tetragonal OsSc$_{2}$K (P4/nmm, No. 129) by ML-r2SCAN meta-GGA -> bulk modulus 18.5 GPa
tetragonal PtLaBN (P4/nmm, No. 129) by ML-r2SCAN meta-GGA -> bulk modulus 176 GPa
tetragonal InSi$_{3}$Ni$_{12}$Pd$_{8}$ (P4/mmm, No. 123) by ML-r2SCAN meta-GGA -> bulk modulus 198 GPa
monoclinic V$_{3}$Li$_{5}$O$_{8}$ (C2/m, No. 12) by ML-r2SCAN+U -> bulk modulus 120 GPa